A fitted model's guesses for real and hypothetical materials (not calculations):

1. 1L-WSSe (S side down)/HfTe2 interface: ML-r²SCAN+rVV10 with HSE06 band edges (remark: this method failed a lab check) Schottky barrier to the conduction band 0.84 eV
2. 1L-SnSe/Fe(110) interface: ML-r²SCAN+rVV10 with HSE06 band edges (remark: this method failed a lab check) Schottky barrier to the conduction band 0.76 eV
3. monolayer α-In2Se3 (octahedral In down) on 1T-TaS2: ML-r²SCAN+rVV10 with HSE06 band edges (remark: this method failed a lab check) Schottky barrier to the conduction band 0.01 eV
4. 1L-MoTe2/Ag(111) interface: ML-r²SCAN+rVV10 with HSE06 band edges (remark: this method failed a lab check) Schottky barrier to the conduction band 0.42 eV